Surrogate-model predictions

Sodium substituting for aluminum paired with a vacant nitrogen site in wurtzite AlN was studied in ML-estimated HSE06 (remark: shallow levels aren't counted), where its ε(+1/0) measured down from the conduction band edge equals 3.79 eV. B on Si's site next to interstitial F in 3C-SiC [F-43m] was studied in ML-predicted HSE06 (remark: shallow levels aren't counted), where its transition level above valence band (0/-2) equals 2.07 eV. A nearest-neighbor pair of a S vacancy and a Sr_Mo substitution in 2H-MoS2 [P63/mmc] was studied in surrogate HSE06 (remark: shallow levels aren't counted), where its ε(0/-1) measured down from the conduction band edge equals 0.82 eV. Interstitial Cr next to interstitial Li in silicon was studied in ML-HSE06, where its binding energy when E_F lies at mid-gap equals -0.17 eV. C on Si's site next to Y on Si's site in β-Si3N4 was studied in ML-predicted HSE06 (remark: shallow levels aren't counted), where its energy of the -1/-2 transition below the conduction band bottom equals 1.28 eV. Ga on O's site next to Hf on Sn's site in rutile SnO2 [P42/mnm] was studied in ML-estimated HSE06 (remark: shallow levels aren't counted), where its transition level above valence band (+3/+1) equals 1.89 eV. Sc occupying one Hf site next to substitutional Na on the Hf site in monoclinic HfO2 [P21/c] was studied in ML-HSE06, where its binding energy (positive if they attract) (between neutral defects) equals 0.9 eV. Substitutional aluminum on the gallium sublattice paired with a silicon atom occupying an arsenic site in zinc-blende GaAs was studied in ML-HSE06, where its binding energy (Fermi level at the valence band's top) equals -0.09 eV. Ca at a site normally held by Zr as a nearest neighbour of one Hf atom in place of a host Zr atom in monoclinic ZrO2 [P21/c] was studied in ML-HSE06, where its energy released by the reaction Ca_Zr(0) + Hf_Zr(0) → Ca_Zr–Hf_Zr(0) equals 0.02 eV. Within ML-estimated HSE06, the nearest-neighbour pair of Y substituting for B and Al occupying one B site in BN [F-43m] is found to have an association energy for Al_B(0) + Y_B(+2) → Al_B–Y_B(+2) of 0.24 eV. F on O's site next to Zr on Ti's site in rutile TiO2 [P42/mnm] was studied in ML-predicted HSE06 (remark: shallow levels aren't counted), where its ε(+1/0) referenced to the valence band edge equals 3.1 eV. A nearest-neighbor pair of a Sr_Mg substitution and a gallium atom occupying an oxygen site in rock-salt MgO was studied in ML-predicted HSE06, where its charge-neutral pair binding energy equals 0.41 eV. Substitutional Br on the O sublattice next to Ti replacing a La atom in rhombohedral LaAlO3 was studied in ML-HSE06 (remark: shallow levels aren't counted), where its +4/+2 level below the conduction band minimum equals 4.98 eV. Within estimated r2SCAN, the -2 state of the Ru_C-V_C pair in C [Fd-3m] (diamond-cubic) is found to have a diffusion barrier of 7.51 eV. Within ML-HSE06, hafnium migration by the interstitial mechanism in ZnTe [F-43m] (zinc-blende, charge 0) is found to have a migration barrier of 1.46 eV. A nearest-neighbor pair of nitrogen substituting for oxygen and molybdenum substituting for strontium in tetragonal SrTiO3 was studied in ML-HSE06 (remark: shallow levels aren't counted), where its ε(+2/+1) above the valence band maximum equals 1.85 eV. A complex of Ag at a Sn site and Si replacing a Sn atom in litharge-type SnO was studied in ML-HSE06 (remark: shallow levels aren't counted), where its position of the 0/-1 level above the VBM equals 0.3 eV. Within ML-estimated HSE06, a complex of a K interstitial and an extra, interstitial K atom in α-quartz SiO2 (remark: shallow levels aren't counted) is found to have a transition level above valence band (+2/0) of 5.05 eV. Within ML-predicted HSE06, a complex of Li substituting for Zn and the Ag-on-In substitution at nearest-neighbour separation in InGaZnO4 [P2/m] (an ordered alloy) (remark: shallow levels aren't counted) is found to have a position of the -1/-2 level above the VBM of 1.17 eV. Y on the Ga sublattice next to C on the N sublattice in wurtzite GaN was studied in ML-predicted HSE06, where its stabilization energy of the pair in C_N(+3) + Y_Ga(0) + 2 h⁺ → C_N–Y_Ga(+5) equals 0.85 eV. Within surrogate HSE06, the first-neighbour pair formed by Ta occupying one Hf site and one Ag atom in place of a host Hf atom in HfZrO4 [Pc] (an ordered alloy) (remark: shallow levels aren't counted) is found to have a 0/-1 level, VBM-referenced of 1.38 eV. A nearest-neighbor pair of substitutional Si on the La sublattice and substitutional C on the La sublattice in hexagonal La2O3 was studied in estimated HSE06 (remark: shallow levels aren't counted), where its position of the +2/0 level above the VBM equals 3.9 eV. A nearest-neighbor pair of tin replacing an indium atom and niobium replacing an indium atom in zinc-blende InP was studied in ML-predicted HSE06, where its binding energy for all-neutral constituents equals 0.04 eV. Within ML-HSE06, Cr_i with charge 0 in WSe2 [P63/mmc] (bulk 2H) is found to have a migration energy of 1.18 eV.